Output of a DFT surrogate for real and hypothetical materials:

We ran ML-r²SCAN with spin–orbit coupling on PrSb3Te6 [R3m] (remark: 4f levels left out) and found that its SOC-corrected r2SCAN band gap is 0.30 eV. When KRbHfO₃ [C2/c, no. 15] is calculated with ML-r²SCAN with spin–orbit coupling, the SOC-corrected r2SCAN band gap is 3.97 eV.